Estimated by a model fitted to DFT

| Compound | Space group | System | Theory | Result |
|---|---|---|---|---|
| diamond-cubic Ge | Fd3̄m, no. 227 | substitutional Si impurity paired with a substitutional In impurity | surrogate hybrid DFT (HSE06) | complex binding energy (In_Ge¹⁻ + Si_Ge⁰ ⇌ (In_Ge–Si_Ge)¹⁻, > 0 is attractive) 0 eV |
| diamond cubic Si | - | interstitial vanadium atom paired with an interstitial N atom | ML-hybrid DFT (HSE06) | complex binding energy (neutral pair from neutral constituents, > 0 is attractive) 2.41 eV |
| 4H-SiC | P63mc | B on C's site next to interstitial F | ML-estimated hybrid DFT (HSE06) | complex binding energy (EF at the CBM, > 0 is attractive) -0.35 eV |
| α-GaN | - | interstitial Co atom paired with a Hf-for-Ga substitution | ML-estimated hybrid DFT (HSE06) | complex binding energy (Hf_Ga¹⁺ + Coᵢ²⁺ ⇌ (Hf_Ga–Coᵢ)³⁺, > 0 is attractive) -0.93 eV |
| rutile TiO2 | P42/mnm | Cl on O's site next to P on Ti's site | ML-predicted hybrid DFT (HSE06) | complex binding energy (Cl_O¹⁺ + P_Ti¹⁻ ⇌ (Cl_O–P_Ti)⁰, > 0 is attractive) 0.34 eV |
| α-quartz SiO2 | P3221 | As on Si's site next to B on Si's site | surrogate hybrid DFT (HSE06) | complex binding energy (As_Si¹⁻ + B_Si¹⁻ ⇌ (As_Si–B_Si)²⁻, > 0 is attractive) -0.58 eV |
| HfZrO₄ | Pc, no. 7 | Zr-site vacancy paired with an Y-for-Hf substitution, atomically ordered alloy | ML-hybrid DFT (HSE06) | complex binding energy (Y_Hf¹⁻ + V_Zr¹⁻ ⇌ (Y_Hf–V_Zr)²⁻, > 0 is attractive) 0.18 eV |
| C | Fd3̄m, no. 227 | interstitial O atom paired with a substitutional Au impurity | ML-hybrid DFT (HSE06) | complex binding energy (Au_C¹⁺ + Oᵢ⁰ ⇌ (Au_C–Oᵢ)¹⁺, > 0 is attractive) 2.73 eV |
| β-Si₃N₄ | P6₃/m, no. 176 | Y-for-Si substitution paired with a Ca-for-Si substitution | surrogate hybrid DFT (HSE06) | complex binding energy (Ca_Si⁰ + Y_Si⁰ ⇌ (Ca_Si–Y_Si)⁰, > 0 is attractive) 1.06 eV |
| cubic GaAs | - | interstitial O atom paired with a F-for-As substitution | ML-predicted hybrid DFT (HSE06) | complex binding energy (F_As²⁺ + Oᵢ⁰ ⇌ (F_As–Oᵢ)²⁺, > 0 is attractive) 0.74 eV |
| hexagonal La₂O₃ | P3̄m1, no. 164 | Ca-for-La substitution paired with a Be-for-La substitution | ML-hybrid DFT (HSE06) | complex binding energy (Be_La¹⁻ + Ca_La¹⁻ ⇌ (Be_La–Ca_La)²⁻, > 0 is attractive) 0.03 eV |
| bixbyite In2O3 | Ia-3 | I on O's site next to Ti on In's site | ML-predicted hybrid DFT (HSE06) | complex binding energy (I_O³⁺ + Ti_In¹⁺ ⇌ (I_O–Ti_In)⁴⁺, > 0 is attractive) -0.52 eV |
| rutile SnO2 | P42/mnm | Ta on Sn's site next to interstitial Li | estimated hybrid DFT (HSE06) | complex binding energy (Ta_Sn¹⁺ + Liᵢ¹⁺ ⇌ (Ta_Sn–Liᵢ)²⁺, > 0 is attractive) -0.31 eV |
| rhombohedral perovskite LaAlO₃ | - | Al-site vacancy paired with a Zr-for-Al substitution | estimated hybrid DFT (HSE06) | complex binding energy (EF at the CBM, > 0 is attractive) 0.64 eV |
| Cu₂O | Pn3̄m, no. 224 | Zr-for-Cu substitution paired with a Re-for-Cu substitution | ML-estimated hybrid DFT (HSE06) | complex binding energy (Re_Cu⁰ + Zr_Cu¹⁺ ⇌ (Re_Cu–Zr_Cu)¹⁺, > 0 is attractive) 0.49 eV |
| monoclinic HfO₂ | - | Sn-for-Hf substitution paired with a P-for-O substitution | ML-predicted hybrid DFT (HSE06) | complex binding energy (P_O¹⁻ + Sn_Hf²⁻ ⇌ (P_O–Sn_Hf)³⁻, > 0 is attractive) 0.04 eV |
| zinc-blende GaSb | F-43m | B on Ga's site next to Ga on Sb's site | ML-estimated hybrid DFT (HSE06) | complex binding energy (EF at midgap, > 0 is attractive) 0.08 eV |
| monoclinic ZrO₂ | P2₁/c, no. 14 | Se-for-O substitution paired with a C-for-O substitution | ML-estimated hybrid DFT (HSE06) | complex binding energy (neutral pair from neutral constituents, > 0 is attractive) 1.3 eV |
| ZrSiO4 | I41/amd | vacancy of Si next to a vacancy of Zr | ML-predicted hybrid DFT (HSE06) | complex binding energy (V_Si⁰ + V_Zr²⁻ ⇌ (V_Si–V_Zr)²⁻, > 0 is attractive) 1.57 eV |
| zinc-blende GaP | - | P-site vacancy paired with an In-for-Ga substitution | ML-estimated hybrid DFT (HSE06) | complex binding energy (neutral pair from neutral constituents, > 0 is attractive) 0.77 eV |
| MgO | Fm3̄m, no. 225 | Zn-for-Mg substitution paired with an Ag-for-Mg substitution | estimated hybrid DFT (HSE06) | complex binding energy (Ag_Mg⁰ + Zn_Mg¹⁺ ⇌ (Ag_Mg–Zn_Mg)¹⁺, > 0 is attractive) 0.26 eV |
| 2H-MoS2 | P63/mmc | Re on Mo's site next to Te on S's site | ML-hybrid DFT (HSE06) | complex binding energy (EF at midgap, > 0 is attractive) -0.01 eV |
| 2H-WS₂ | - | interstitial O atom paired with an O-for-S substitution | ML-estimated hybrid DFT (HSE06) | complex binding energy (O_S⁰ + Oᵢ²⁻ ⇌ (O_S–Oᵢ)²⁻, > 0 is attractive) 0.5 eV |
| θ-Al₂O₃ | C2/m, no. 12 | interstitial N atom paired with a P-for-Al substitution | ML-hybrid DFT (HSE06) | complex binding energy (P_Al⁰ + Nᵢ¹⁻ ⇌ (P_Al–Nᵢ)¹⁻, > 0 is attractive) 1.15 eV |
| Si2N2O | Cmc21 | interstitial H next to interstitial K | ML-predicted hybrid DFT (HSE06) | complex binding energy (Hᵢ¹⁻ + Kᵢ¹⁻ ⇌ (Hᵢ–Kᵢ)²⁻, > 0 is attractive) -0.21 eV |
| zircon-type HfSiO₄ | - | Mo-for-Si substitution paired with a Hf-on-O antisite defect | ML-predicted hybrid DFT (HSE06) | complex binding energy (Hf_O²⁻ + Mo_Si²⁻ ⇌ (Hf_O–Mo_Si)⁴⁻, > 0 is attractive) 1.34 eV |
| zinc-blende CdTe | F-43m | Mg on Cd's site next to Ti on Cd's site | ML-estimated hybrid DFT (HSE06) | complex binding energy (Mg_Cd⁰ + Ti_Cd⁰ ⇌ (Mg_Cd–Ti_Cd)⁰, > 0 is attractive) 0.06 eV |
| h-BN | - | Se-for-N substitution paired with a B-on-N antisite defect | ML-predicted hybrid DFT (HSE06) | complex binding energy (neutral pair from neutral constituents, > 0 is attractive) 3.01 eV |
| monoclinic Ga₂O₃ | - | interstitial Li atom paired with an O-site vacancy | ML-hybrid DFT (HSE06) | complex binding energy (V_O⁰ + Liᵢ¹⁺ ⇌ (V_O–Liᵢ)¹⁺, > 0 is attractive) 0.17 eV |
| InGaZnO₄ | P2/m, no. 10 | Zn-on-Ga antisite defect paired with an Y-for-Ga substitution, atomically ordered alloy | estimated hybrid DFT (HSE06) | complex binding energy (Y_Ga¹⁺ + Zn_Ga⁰ ⇌ (Y_Ga–Zn_Ga)¹⁺, > 0 is attractive) 0.27 eV |
| 2H-AlN | - | Mn-for-Al substitution paired with a Ga-for-Al substitution | estimated hybrid DFT (HSE06) | complex binding energy (EF at midgap, > 0 is attractive) -0.04 eV |
| cubic InP | F4̄3m, no. 216 | C-for-P substitution paired with an Al-for-In substitution | ML-predicted hybrid DFT (HSE06) | complex binding energy (Al_In⁰ + C_P¹⁻ ⇌ (Al_In–C_P)¹⁻, > 0 is attractive) -0.08 eV |